All results below come from a machine-learned surrogate that estimates what the named method would give; none is a calculation or measurement. Some random noise has been added.

For reference, the ML-predicted r2SCAN interface segregation energy (lowest-energy interface site minus semiconductor bulk site) for the Sb_Si substitutional defect placed at the NbH2-on-Si(110) interface (remark: an idealized interface) is -0.99 eV.
Within the ML-predicted r2SCAN approximation, the dopant segregation energy (best interface site relative to the semiconductor interior, negative if the interface is preferred) for Ti at an interstitial site at the Zr2Si (relaxed from COD 2310931)/Si(111) interface (remark: an idealized interface) takes the value -1.56 eV.
The predicted interface segregation energy (referenced to the dopant inside the semiconductor, negative if the best interface site attracts it) for substitutional Sn at the Si(111) face beneath a layer of Pt2Si (ThH2 type) (remark: an idealized interface), using ML-predicted r2SCAN, is about -0.23 eV.
In ML-predicted r2SCAN, the interface segregation energy (referenced to the dopant inside the semiconductor, negative if the best interface site attracts it) associated with interstitial Ta at the interface between TiCu2Al (relaxed from COD 1541231) and Si(111) (remark: an idealized interface) is -2.35 eV.
Next is a substitutional B atom where Au meets Ge(111) (remark: an idealized interface), where ML-predicted r2SCAN puts the interface segregation energy (referenced to the dopant inside the semiconductor, negative if the best interface site attracts it) at about 0.1 eV.
The entry for the Mo3Si (A15)/Si(110) interface with one Pt atom in an interstitial position (remark: an idealized interface) records the ML-predicted r2SCAN segregation energy per dopant atom as -2.9 eV.
We report the ML-predicted r2SCAN solute segregation energy (energy with the dopant at its preferred interface site less that with it in the semiconductor) for a single Al interstitial at the plane of contact between ScPd3 and Si(111) (remark: an idealized interface) as about -3.97 eV.
